Output of a DFT surrogate for possibly hypothetical materials

With ML-r2SCAN meta-GGA, we obtain for V$_4$SnC$_2$Bi (space group P2/m, monoclinic) a formation energy E$_f$ calculated with spin–orbit coupling (SOC) of -0.3 eV/atom.

With ML-r2SCAN meta-GGA, we obtain for KZr2Ni2As3 (space group P-3m1) a magnetic moment per atom of 0.00 Bohr magnetons per atom.

Calculations on AgAlO$_2$ (space group R$\bar{3}$m, rhombohedral) with ML-r²SCAN shifted to the HSE06 gap yield a n$_o$(589 nm) of 2.3.

Calculations on Dy2IrCoSb2 (space group P-4m2) with ML-r2SCAN meta-GGA yield a crystallographic density D$_x$ of 10 g/cc.

With ML-r²SCAN + spin-orbit coupling, we obtain for SrAu$_2$SiS$_4$ (space group I222, orthorhombic) a coefficient α of the linear-in-k spin splitting in the conduction band of 0.183 eV Å.

Calculations on Na3VO4 (space group Pnma) with ML-r2SCAN meta-GGA yield a transverse sound velocity of 3.0 km s⁻¹.

With ML-r2SCAN meta-GGA, we obtain for Sr2Y2O5 (space group P4/mmm) a ∂E$_g$/∂p of 11 meV/GPa.

Calculations on FrLuMgTlF$_{11}$ (space group P2$_1$2$_1$2$_1$, orthorhombic) with ML-r2SCAN meta-GGA yield a mean atomic volume of 16 A^3/atom.

Calculations on C8H8Br2CoN2S2 (space group C2/c) with ML-r²SCAN+rVV10 yield a Debye temperature θ$_D$ of 260 K.

With ML-r²SCAN+rVV10, we obtain for Ge$_8$H$_6$N$_3$NaO$_2$ (space group C2/c, monoclinic) a B of 21 GPa.

Calculations on amorphous Fe70Rh14B16 with ML-r2SCAN meta-GGA (remark: a learned potential made the glass) yield a mean bond length of 2.53 Å.

With ML-r2SCAN meta-GGA, we obtain for a neutral Cr vacancy in CrNiGa2 (space group R-3m) a net moment change per monovacancy (ΔM$_{vac}$) of 3.34 μ_B.